Learned estimates of DFT results for possibly hypothetical materials:

With ML-r²SCAN, we obtain for BaSbAsO6 (space group P312) a phonon band center of 389 1/cm.
Calculations on orthorhombic La₂RhO₃ (space group Immm, #71) with ML-r²SCAN yield a maximum Drude plasma frequency of 4.27 eV.
Calculations on trigonal AlZn₄GaMo₆O₁₆ (space group P3̄m1, #164) with ML-r2SCAN+U yield a B/G ratio of 3.30.
With ML-r2SCAN+U, we obtain for a (010) slab of orthorhombic GdMoO₄ (space group Cmmm, #65) an offset of occupied surface levels above the VB edge of 0.62 eV.
With ML-r²SCAN, we obtain for hexagonal Sc₂Al₄Zn₅Pd₁₀ (space group P6₃/mmc, #194) a θ_D of 330 K.
With ML-r²SCAN, we obtain for tetragonal CrNiHf₂ (space group P4/mmm, #123) a spectral width of the hyperbolic regime of 0.000 eV.
With ML-r2SCAN+rVV10 and r2SCAN, we obtain for monoclinic KLaSiSe₄ (space group P2₁, #4) a maximum piezoelectric energy-harvesting figure of merit (FOM) of 0.85 GPa.
Calculations on orthorhombic La₃Zn₁₀Cu₃Ag₈Ru₃ (space group Fmm2, #42) with ML-r²SCAN yield a L* value of 82.7.
With ML-r²SCAN, we obtain for cubic K₂Sn₂O₃ (space group I2₁3, #199) a conduction-band Fröhlich electron–phonon coupling constant of 1.66.
Calculations on monoclinic Ga₂NiSi (space group P2₁/m, #11) with ML-r²SCAN yield a stiffness matrix element C44 of 57.4 GPa.
With ML-r²SCAN, we obtain for hexagonal LaRh₆Sn₄ (space group P6̄, #174) a quasi-static Q_LSPR (−ε_1/ε_2) at 633 nm of 0.09.
Calculations on ZrSnP (space group P21/c) with ML-r²SCAN yield an E_ZPE of 34.8 meV/atom.